Surrogate-model predictions

α-quartz SiO2 [P3221], N_i defect and one P atom in place of a host Si atom side by side by ML-predicted HSE06 => charge-conserving binding energy for P_Si(+1) + N_i(0) → P_Si–N_i(+1) 0.25 eV
cubic Y2O3 [Ia-3], nearest-neighbor pair of S replacing an O atom and Al at an Y site by ML-predicted HSE06 => pair binding energy (Al_Y(-1) + S_O(0) → Al_Y–S_O(-1)) 0.99 eV